Rough figures, taken from calculations and perturbed at random

formula; space group; case; functional; remark; result
Rh; Fm-3m; Al migration by the vacancy mechanism, fcc, on Rh's site, paired with a vacancy of Rh; approximate r²SCAN; -; migration barrier for 3D diffusion 1.48 eV
rhombohedral lanthanum aluminate; -; strontium-hydrogen pair (Sr(La)–H(i)); approximate HSE06; -; ε(0/-2) − E_v 4.71 eV
rutile titanium dioxide; -; aluminum-hydrogen pair (Al(Ti)–H(i)); approximate HSE06; sensitive to the host's soft mode; binding energy ((Al(Ti)–H(i))⁺¹ formed from Al(Ti)⁰ + H(i)⁺¹, positive means attraction) 0.24 eV
magnesium oxide (MgO); -; gallium-scandium pair (GaMg–ScMg); approximate HSE06; -; ε(+2/0) − E_v 5.66 eV
alpha-Al2O3; R-3c; Mg on Al's site next to Ti on Al's site; approximate HSE06; -; binding energy ((Mg(Al)–Ti(Al))⁻² formed from Mg(Al)⁻¹ + Ti(Al)⁻¹, positive means attraction) 0.02 eV
4H-SiC; P63mc; P on C's site next to interstitial C; approximate HSE06; P_C–C_i(0) is lower with its parts further apart; binding energy ((P(C)–C(i))⁰ formed from P(C)⁺¹ + C(i)⁻¹, positive means attraction) 0.66 eV
gallium nitride (GaN); -; oxygen-fluorine pair (O(N)–F(i)); approximate HSE06; O_N–F_i(+2) can rearrange into a lower defect; ε(+2/0) − E_v 1.09 eV
garnet YAG; -; diffusion of interstitial copper, charge state +2, unpaired electrons: 1; approximate r²SCAN; -; migration barrier E_m in the [1 -1 -1] direction 0.94 eV
CuAu-I ordered In0.5Ga0.5As; -; silicon-vacancy pair (SiGa–VIn), an ordered alloy; approximate HSE06; "Si_Ga–v_In(-1) can rearrange into a lower defect; Si_Ga–v_In can rearrange into a lower defect; v_In can rearrange into a lower defect"; binding energy ((Si(Ga)–Va(In))⁻¹ formed from Si(Ga)⁺¹ + Va(In)⁻², positive means attraction) -0.01 eV
silicon (Si); -; antimony-nitrogen pair (Sb(Si)–N(i)); approximate HSE06; -; binding energy ((Sb(Si)–N(i))⁰ formed from Sb(Si)⁺¹ + N(i)⁻¹, positive means attraction) 0.9 eV
aluminum nitride (AlN); -; titanium-hydrogen pair (Ti(Al)–H(i)); approximate HSE06; -; acceptor ionization energy (0/-1) 4.4 eV
alpha-quartz silica; -; boron-hydrogen pair (B(Si)–H(i)); approximate HSE06; -; binding energy (Fermi energy at mid-gap, positive means attraction) 1.88 eV
zinc oxide (ZnO); -; diffusion of interstitial tantalum, charge state +5; approximate r²SCAN; In r2SCAN a form with the displaced host atom further from the guest, or the host further rearranged, lies up to 0.8 eV below the lowest compact form; ΔE_m for migration in the (0 0 1) plane 1.85 eV
monoclinic gallium oxide; -; beryllium-carbon pair (BeGa–CO); approximate HSE06; -; E_c − ε(-1/-2) 0.06 eV
cubic BAs; F-43m; vacancy of As next to a vacancy of B; approximate HSE06; "v_As–v_B(-1) can rearrange into a lower defect; v_As–v_B can rearrange into a lower defect"; acceptor ionization energy (0/-1) 0.55 eV
ordered ferroelectric Hf0.5Zr0.5O2; -; diffusion of interstitial carbon, charge state +4; approximate r²SCAN; -; migration barrier E_m in the [1 0 0] direction 1.15 eV